ML-r²SCAN predicts that the (102) surface of PdFeF4 (I41md) has an ionisation energy of 5.71 eV.

ML-r2SCAN+rVV10 gives CaHAt$_2$ (C2/m, No. 12) a m$_h$ of 1.21 m_0.

ML-r2SCAN+rVV10 with HSE06 band edges predicts that fcc Al (100) on tetragonal CuAlS$_2$ (101) (remark: this method failed a lab check) has a Φ$_{Bn}$ of 1.55 eV.

ML-r²SCAN gives Sn$_6$Ta$_3$Ti$_6$BaO$_6$ (C2/m, No. 12) an estimated energy band gap of 0.00 eV.

ML-r²SCAN predicts that Ti$_2$ZrMgY$_2$B$_{12}$ (P$\bar{3}$m1, No. 164) has a plasma frequency of 3.61 eV.

ML-r²SCAN predicts that FeAc$_2$K$_2$GeO$_9$ (P2, No. 3) has a m$_h$ of 5.7 m_0.

ML-r2SCAN+rVV10 gives AuIr$_2$P (P2$_1$/m, No. 11) a plasma frequency of 4.37 eV.

ML-r²SCAN predicts that GaP (110) with a ScAg$_4$ overlayer has a specific interfacial energy of 0.38 J/m^2.

ML-r²SCAN gives amorphous Co-Hf-Nb-Ta alloy (24 at.% Hf, 21 at.% Nb and 7 at.% Ta, balance Co) (remark: a learned potential made the glass) a ΔE$_f$ of -0.03 eV atom⁻¹.

ML-r²SCAN gives CeGaSiRh$_2$ (P3m1, No. 156) a plasma frequency of 3.45 eV.

ML-r²SCAN predicts that Ca$_7$Al$_2$B$_2$Mo$_2$O$_{19}$ (P$\bar{1}$, No. 2) has a shear modulus of 79 GPa.

ML-r²SCAN gives a-Al-La-Sc-O (cation ratio Al:La:Sc = 74:22:4) (remark: a learned potential made the glass) a low-frequency dielectric constant of 12.7.

ML-DD-RSH-CAM gives $\mathrm{O_{P}}$ in ordered InAs$_{0.875}$P$_{0.125}$ (F$\bar{4}$3m, No. 216) (remark: further charges may be stable) an ε(+/0) − E$_v$ of 0.54 eV.

ML-r2SCAN with HSE06's shift gives a-Se-Si-Hf-Te (16 at.% Si, 7 at.% Hf and 5 at.% Te, balance Se) (remark: a learned potential made the glass; this method failed a lab check) an estimated Tauc gap energy E$_T$ of 1.63 eV.

ML-r²SCAN predicts that CuRh$_3$Ca$_2$ (P6$_3$/mmc, No. 194) has a plasma frequency of 3.30 eV.

ML-r²SCAN gives AuCo$_3$(21$\bar{3}$0) surface (P6$_3$/mmc, No. 194) a r2SCAN-calculated oxygen adsorption energy ΔE_O of -0.11 eV.

ML-HSE06 predicts that Nb$_4$SiAg$_4$S$_{10}$F$_6$ (R3m, No. 160) has an estimated energy band gap of 1.91 eV.

ML-r2SCAN+rVV10 gives an α-Ti$_3$SiC$_2$ (0001)/cubic YPd$_3$ (111) junction (remark: this method failed a lab check) an ideal work of separation of 4.08 J/m^2.

ML-r2SCAN+rVV10 predicts that a-GeSiZnON (30.1 at.% Ge, 7.3 at.% Si, 3.3 at.% Zn, 21.3 at.% O and 37.9 at.% N) (remark: a learned potential made the glass) has a mass density (ρ) of 4.45 g/cm^3.

ML-r2SCAN+rVV10 gives LaPd4Be4 (I4/m) a shear modulus of 38.1 GPa.

ML-r²SCAN gives ReBaO$_4$F(100) surface (C2/m, No. 12) an ionisation energy of 8.09 eV.

ML-r2SCAN+U predicts that Ni$_2$K$_2$TeO$_6$(201) surface (C2/m, No. 12) has an ionisation energy of 4.04 eV.

ML-r²SCAN predicts that Rh$_5$TiSc$_4$ (P4/mmm, No. 123) has a plasma frequency of 3.98 eV.

ML-r2SCAN+rVV10 predicts that Mo$_{10}$Nb$_4$O$_7$S$_{14}$ (P6/mmm, No. 191) has a shear modulus of 36.3 GPa.